Surrogate-model predictions

ML-HSE06 gives a vacancy of O next to interstitial F in beta-Ga2O3 in C2/m (remark: shallow levels aren't counted) a trap level Et − Ev (1+/1-) of 3.46 eV.